# Values estimated by a neural network for materials that may not exist (not first-principles results)

ML-r2SCAN predicts that CaZn6P2Se11 (space group I4/mmm) has an isotropic average of the lattice thermal conductivity tensor at 300 K without isotopic disorder (phonon Boltzmann equation, r2SCAN meta-GGA) of 0.8 W/(m·K). ML-r2SCAN predicts that Be2Ga2SeS4 (space group P-1) has an isotropic average of the lattice thermal conductivity tensor at 300 K without isotopic disorder (phonon Boltzmann equation, r2SCAN meta-GGA) of 12 W/(m·K). ML-r2SCAN+rVV10 predicts that orthorhombic Cd<sub>4</sub>Te<sub>3</sub>Se (space group Pmn2<sub>1</sub>, no. 31) (at 300 kelvin) has a lattice thermal conductivity without isotope scattering of 3.1 W/(m·K). ML-r2SCAN+U predicts that tetragonal MnO<sub>2</sub> (space group P4<sub>2</sub>/mnm, no. 136) (at 300 kelvin) has a lattice thermal conductivity without isotope scattering of 64 W/(m·K).